# Estimates from a network trained on simulations for real and hypothetical materials (not first-principles results)

Within ML-r2SCAN, paired Cr-on-Ge and Ge-on-Cr antisites in orthorhombic Ca2Y2CrGe7 [Cmmm] (charge: 0) is found to have an E_f (close antisite pair) of 1.40 eV.
cubic MoMnFeAl [F-43m] was studied in ML-r2SCAN, where its plasma frequency equals 2.22 eV.
Within ML-r2SCAN+rVV10, CuGeO3 [Pbam] (temperature: 300) is found to have an isotope-pure κph at T = 300 K, averaged over directions (BTE, r2SCAN) of 11.2 W m⁻¹ K⁻¹.
The (120) face of orthorhombic InCd2O2(AlO3) [Pbam] was studied in ML-r2SCAN, where its surface formation energy equals 1.10 J m-2.
Within ML-r2SCAN+rVV10 with HSE06 band edges, P-62m Pd2Si(10-10) on Pn-3m Cu2O(111) (remark: this method failed a lab check) is found to have a Schottky barrier to the conduction band of 0.91 eV.
A C atom occupying a P lattice site in orthorhombic Mg3P4 [Fdd2] was studied in ML-r2SCAN+rVV10 with HSE06 band edges (remark: further charges may be stable), where its (0/-1) charge transition level above the VBM equals 0.78 eV.
a monoclinic Sr7Sc41Al21InIr2(11-1) slab [Cc] was studied in ML-r2SCAN, where its WF equals 3.16 eV.
Within ML-r2SCAN, a single iridium impurity atom in tetragonal In [I4/mmm] is found to have an E_sol relative to the pure solute element of 0.75 eV.
the Ga0.0625In0.9375P/Ga0.5In0.5As interface on InP(001) was studied in ML-HSE06 with spin–orbit coupling (remark: this method failed a lab check), where its valence-band edge of In0.9375Ga0.0625P above that of In0.5Ga0.5As equals -0.43 eV.
Within ML-r2SCAN, orthorhombic IrBiTe [Pca21] (remark: without LO-TO splitting) is found to have an ω_max(Γ) of 188 1/cm.
KSmGeTe4 [P21] was studied in ML-r2SCAN+rVV10, where its bulk modulus B0 equals 19.9 GPa.
Within ML-r2SCAN, a tetragonal ordered ZnSe0.2S0.8(110) slab [I-4m2] is found to have a surface formation energy of 0.49 J m-2.
Within ML-HSE06 with spin–orbit coupling, the Sn0.09375Ge0.90625/InP0.375As0.625 interface on In0.75Al0.25As(001) (remark: this method failed a lab check) is found to have a valence-band edge of Ge0.90625Sn0.09375 above that of InAs0.625P0.375 of 0.78 eV.
Within ML-r2SCAN, a neutral vacant O site in trigonal CuGaAl2O5 [P3m1] (oxygen-rich environment) is found to have a formation energy of 5.12 eV.
monoclinic TlCu2BrCl2 [P21/m] (300 K) was studied in ML-r2SCAN+rVV10, where its isotopically pure lattice thermal conductivity equals 0.36 W m⁻¹ K⁻¹.
Within ML-r2SCAN+rVV10 with HSE06 band edges, the orthorhombic La4O4Se3(100)/trigonal GeO2(10-11) heterointerface is found to have a valence-band edge of La4O4Se3 above that of GeO2 of 3.55 eV.
orthorhombic Ta2NbCo3Si3 [Pmm2] was studied in ML-r2SCAN, where its plasma frequency equals 1.50 eV.
Pmmn Ag3Sn(100) on Fd-3m ZnCr2O4(110) was studied in ML-r2SCAN+rVV10 (remark: this method failed a lab check), where its interfacial work of separation equals 1.17 J m-2.
the PtSe homobilayer was studied in ML-r2SCAN+rVV10 (remark: this method failed a lab check), where its work of adhesion equals 0.582 J m-2.
amorphous Sb62B38 oxide was studied in ML-r2SCAN+rVV10 (remark: a learned potential made the glass), where its ΔE_form equals -1.73 eV per atom.
monoclinic Ca2NbSb2 [P21/m] was studied in ML-r2SCAN, where its E_f equals -0.79 eV per atom.
Within ML-r2SCAN+rVV10 on a learned potential's paths, migration of the Ge vacancy in monoclinic In4GeSe4S4 [Cc] (ion charge: 2, path: the easiest) is found to have a diffusion energy barrier of 1.35 eV.
orthorhombic KY2F7 [Cmmm] was studied in ML-r2SCAN, where its hole effective mass equals 6.4 m₀.
Al with Cl in solid solution (900 K) was studied in ML-r2SCAN, where its grain boundary segregation free energy equals -1.38 eV.
a trigonal MgCl2(0001) slab [P-3m1] (from the bulk band edges) was studied in ML-HSE06, where its IP equals 8.94 eV.
the Al0.75Ga0.25As0.6875Sb0.3125/Ge interface on In0.75Al0.25As(001) was studied in ML-HSE06 with spin–orbit coupling (remark: this method failed a lab check), where its valence-band edge of Al0.75Ga0.25As0.6875Sb0.3125 above that of Ge equals -0.72 eV.
Within ML-r2SCAN, quasi-harmonic to first order, monoclinic Mn6VCo4Si5 [P21] is found to have a r²SCAN orientation-averaged coefficient of linear thermal expansion at 300 K of 11.3 ×10⁻⁶ K⁻¹.
the Hg0.1875Zn0.8125S0.8125Te0.1875/Ge interface on GaAs(001) was studied in ML-HSE06 with spin–orbit coupling (remark: this method failed a lab check), where its valence-band edge of Hg0.1875Zn0.8125S0.8125Te0.1875 above that of Ge equals -1.25 eV.
A neutral vacant As site in orthorhombic Tc3In2As4 [Cmcm] (arsenic-rich environment) was studied in ML-r2SCAN, where its formation energy equals 2.29 eV.
Hg0.6875Cd0.3125Te/Cd0.3125Mg0.6875Te on CdTe(001) was studied in ML-HSE06 with spin–orbit coupling (remark: this method failed a lab check), where its conduction-band edge of Cd0.3125Mg0.6875Te above that of Hg0.6875Cd0.3125Te equals 1.45 eV.
a-HfSiO4 covered by Mo3Ti was studied in ML-r2SCAN (remark: a learned potential made the glass; this method failed a lab check), where its eWF equals 4.08 eV.
Within ML-r2SCAN+rVV10 with HSE06 band edges, the trigonal La2O3(0001)/half-Heusler LiAlGe(110) heterointerface is found to have a valence-band edge of La2O3 above that of LiAlGe of -3.83 eV.